{"compound": "Y6BiTe14Se3", "space_group": "C2/m, No. 12", "system": "(001) face", "method": "ML-r²SCAN+rVV10", "mean tensile surface stress (τ_11 + τ_22)/2 [N/m]": 0.24}
{"compound": "La6SiP4", "space_group": "R3m", "system": "(01-18) surface", "method": "ML-r²SCAN+rVV10", "mean tensile surface stress (τ_11 + τ_22)/2 [N/m]": 0.52}
{"compound": "SnSeS", "space_group": "P21/c, No. 14", "system": "(100) face", "method": "ML-r²SCAN+rVV10", "mean tensile surface stress (τ_11 + τ_22)/2 [N/m]": 0.08}
{"compound": "Sc5Si3N9", "space_group": "Cmce, No. 64", "system": "(110) face", "method": "ML-r2SCAN", "mean tensile surface stress (τ_11 + τ_22)/2 [N/m]": -0.17}
{"compound": "Y4FeS4N2", "space_group": "Pma2, No. 28", "system": "(100) face", "method": "ML-r2SCAN", "mean tensile surface stress (τ_11 + τ_22)/2 [N/m]": 0.75}
{"compound": "Y2RhSe", "space_group": "R-3m, No. 166", "system": "(0001) face", "method": "ML-r²SCAN+rVV10", "mean tensile surface stress (τ_11 + τ_22)/2 [N/m]": 0.41}
{"compound": "Al8Zn9Sn10Pt9", "space_group": "P-3m1, No. 164", "system": "(10-11) face", "method": "ML-r2SCAN", "mean tensile surface stress (τ_11 + τ_22)/2 [N/m]": 0.76}
{"compound": "Mn3GaC", "space_group": "Cmcm, No. 63", "system": "(112) face", "method": "ML-r2SCAN", "mean tensile surface stress (τ_11 + τ_22)/2 [N/m]": 1.71}
{"compound": "FeTiN2", "space_group": "P4/nmm, No. 129", "system": "(001) face", "method": "ML-r2SCAN", "mean tensile surface stress (τ_11 + τ_22)/2 [N/m]": 3.30}
{"compound": "La6As3TaS2", "space_group": "C2/m, No. 12", "system": "(001) face", "method": "ML-r²SCAN+rVV10", "mean tensile surface stress (τ_11 + τ_22)/2 [N/m]": 0.37}
{"compound": "NbFeAs", "space_group": "F-43m, No. 216", "system": "(331) face", "method": "ML-r2SCAN", "mean tensile surface stress (τ_11 + τ_22)/2 [N/m]": 2.11}
{"compound": "MgSeO4", "space_group": "I41/a, No. 88", "system": "(001) face", "method": "ML-r2SCAN", "mean tensile surface stress (τ_11 + τ_22)/2 [N/m]": 1.67}
{"compound": "HfNa", "space_group": "Pm-3m, No. 221", "system": "(110) face", "method": "ML-r2SCAN", "mean tensile surface stress (τ_11 + τ_22)/2 [N/m]": 0.49}
{"compound": "MoO2", "space_group": "Pnma, No. 62", "system": "(001) face", "method": "ML-r2SCAN", "mean tensile surface stress (τ_11 + τ_22)/2 [N/m]": -0.07}
{"compound": "SrGd2NiO5", "space_group": "P2, No. 3", "system": "(111) face", "method": "ML-r²SCAN+U", "mean tensile surface stress (τ_11 + τ_22)/2 [N/m]": 0.79}
{"compound": "La3Zn", "space_group": "Cmcm, No. 63", "system": "(010) face", "method": "ML-r2SCAN", "mean tensile surface stress (τ_11 + τ_22)/2 [N/m]": 0.61}
{"compound": "NiHg2GaSe4", "space_group": "I-42m, No. 121", "system": "(103) face", "method": "ML-r²SCAN+rVV10", "mean tensile surface stress (τ_11 + τ_22)/2 [N/m]": 0.49}
{"compound": "C6H8Cl2O4Pb2", "space_group": "P21/c, No. 14", "system": "(010) face", "method": "ML-r²SCAN+rVV10", "mean tensile surface stress (τ_11 + τ_22)/2 [N/m]": 0.13}
{"compound": "CaHfOSe2", "space_group": "P212121, No. 19", "system": "(011) face", "method": "ML-r2SCAN", "mean tensile surface stress (τ_11 + τ_22)/2 [N/m]": 0.26}
{"compound": "MgZn2", "space_group": "Fd-3m, No. 227", "system": "(110) face", "method": "ML-r2SCAN", "mean tensile surface stress (τ_11 + τ_22)/2 [N/m]": 1.45}
{"compound": "Hf5MoC6", "space_group": "C2/m", "system": "(10-1) surface", "method": "ML-r2SCAN", "mean tensile surface stress (τ_11 + τ_22)/2 [N/m]": 3.36}
{"compound": "CrFe2Rh", "space_group": "I4/mmm, No. 139", "system": "(112) face", "method": "ML-r2SCAN", "mean tensile surface stress (τ_11 + τ_22)/2 [N/m]": 1.33}
{"compound": "Ca3(BO3)(PO4)", "space_group": "Cm, No. 8", "system": "(010) face", "method": "ML-r2SCAN", "mean tensile surface stress (τ_11 + τ_22)/2 [N/m]": 0.21}
{"compound": "MoO(VO4)", "space_group": "P4/n, No. 85", "system": "(102) face", "method": "ML-r²SCAN+U+rVV10", "mean tensile surface stress (τ_11 + τ_22)/2 [N/m]": 0.52}